ML-GGA-PBEsol gives Cr2LaSi2C [P4/mmm] a bulk modulus of 172 GPa.
ML-r²SCAN gives the Ti-Fe-Sr compound Ti3Fe8Sr [R3m] a bulk modulus of 114 GPa.